compound  space group  functional  remark  result
Ca2PtF8  C2/m, monoclinic  ML-r²SCAN  without LO-TO splitting  highest zone-center phonon 624 cm⁻¹
a-Ga6Se82Si12  -  ML-HSE  a learned potential made the glass  predicted gap without tail states 2.22 eV